Task: estimate the ML-r2SCAN result for Cs2Na2Be4InF15 [C2/c].
Answer: mean sound speed 2.32 km/s